Surrogate-model predictions

surrogate DFT-HSE06 run on monoclinic HfO2 (space group P21/c), Be on Hf's site next to W on Hf's site finished: binding energy of the complex (isolated defects minus complex) for (Be(Hf)–W(Hf)) (q = 0) from Be(Hf) (q = -2) + W(Hf) (q = +2) = 1.43 eV
ML-predicted DFT-HSE06 run on 4H-SiC, Hf–C complex (Hf(C)–C(Si)) (remark: shallow levels aren't counted) finished: (+2/+1) charge transition level above the VBM = 0.84 eV